* FeGeP6 (C2/m, #12): ML-DFT-r2SCAN ratio of absorption cross-section to particle volume for a small sphere suspended in water at wavelengths of 400 to 700 nm 5.89 μm²/μm³
* Ta3NbIn2C2 (P3m1, #156): ML-DFT-r2SCAN ratio of absorption cross-section to particle volume for a small sphere suspended in water at wavelengths of 400 to 700 nm 11.0 μm²/μm³
* Mg2Rh5AgH2 (P4/mbm): ML-DFT-r2SCAN ratio of absorption cross-section to particle volume for a small sphere suspended in water at wavelengths of 400 to 700 nm 20.1 μm²/μm³
* CaSeAuIn (C2/m): ML-DFT-r2SCAN ratio of absorption cross-section to particle volume for a small sphere suspended in water at wavelengths of 400 to 700 nm 18.6 μm²/μm³
* ScCo3 (P63/mmc, #194): ML-DFT-r2SCAN ratio of absorption cross-section to particle volume for a small sphere suspended in water at wavelengths of 400 to 700 nm 13.2 μm²/μm³
* Pt3CuO6 (Imm2): ML-DFT-r2SCAN ratio of absorption cross-section to particle volume for a small sphere suspended in water at wavelengths of 400 to 700 nm 10.6 μm²/μm³
* K2Na5Cu4Pd8Rh (I4/mmm, #139): ML-DFT-r2SCAN ratio of absorption cross-section to particle volume for a small sphere suspended in water at wavelengths of 400 to 700 nm 22.9 μm²/μm³
* Ti3NbGe2 (Cmmm, #65): ML-DFT-r2SCAN ratio of absorption cross-section to particle volume for a small sphere suspended in water at wavelengths of 400 to 700 nm 13.1 μm²/μm³
* GdPdDy (P63/mmc): ML-DFT-r2SCAN ratio of absorption cross-section to particle volume for a small sphere suspended in water at wavelengths of 400 to 700 nm 23.3 μm²/μm³
* Sr2AlGa2 (Cmmm, #65): ML-DFT-r2SCAN ratio of absorption cross-section to particle volume for a small sphere suspended in water at wavelengths of 400 to 700 nm 21.3 μm²/μm³
* MgWP2 (P21/m, #11): ML-DFT-r2SCAN ratio of absorption cross-section to particle volume for a small sphere suspended in water at wavelengths of 400 to 700 nm 10.6 μm²/μm³
* AuTl5Se4 (I4/m, #87): ML-DFT-r2SCAN ratio of absorption cross-section to particle volume for a small sphere suspended in water at wavelengths of 400 to 700 nm 9.6 μm²/μm³